Estimated by a model fitted to DFT

| crystal | symmetry | system | theory | remark | result |
|---|---|---|---|---|---|
| monoclinic hafnium dioxide | P2$_{1}$/c | diffusion of O-site P via O vacancies, q = -1 | ML-estimated HSE06 | - | migration barrier 3.21 eV |
| 4H-carborundum | P6$_{3}$mc | Ti replacing Si neighboring Zn replacing C | estimated HSE06 | - | binding energy E$_{b}$ (isolated defects minus complex) for ($\mathrm{Ti_{Si}}$-$\mathrm{Zn_{C}}$)$^{+}$ formed from $\mathrm{Ti_{Si}}^{0}$ + $\mathrm{Zn_{C}}^{+}$ 0.88 eV |
| β-Ga2O3 | C2/m | La on Ga's site next to a vacancy of Ga | ML-estimated HSE06 | shallow levels aren't counted | (0/−) level relative to the valence band maximum 1.73 eV |
| Si | Fd-3m | Ga migration by the vacancy mechanism, diamond-cubic, on Si's site, paired with a vacancy of Si, charge -2 | estimated r2SCAN | - | migration barrier 1.15 eV |
| hexagonal gallium(III) nitride | - | Ba replacing Ga neighboring Si replacing Ga | ML-predicted HSE06 | - | binding energy E$_{b}$ (isolated defects minus complex) for ($\mathrm{Ba_{Ga}}$-$\mathrm{Si_{Ga}}$)$^{+}$ formed from $\mathrm{Ba_{Ga}}^{0}$ + $\mathrm{Si_{Ga}}^{+}$ 0.54 eV |
| orthorhombic yttrium trifluoride | Pnma | diffusion of F-site S via F vacancies, q = 0 | estimated r2SCAN | - | migration barrier 1.2 eV |
| CaF2 | Fm-3m | Nb on Ca's site next to O on F's site | ML-predicted HSE06 | - | binding energy E$_{b}$ (isolated defects minus complex) for ($\mathrm{Nb_{Ca}}$-$\mathrm{O_{F}}$)$^{2-}$ formed from $\mathrm{Nb_{Ca}}^{-}$ + $\mathrm{O_{F}}^{-}$ 0.04 eV |
| zinc-blende GaP | F-43m | Re on Ga's site next to Si on P's site | surrogate HSE06 | shallow levels aren't counted | (+/0) level relative to the valence band maximum 0.87 eV |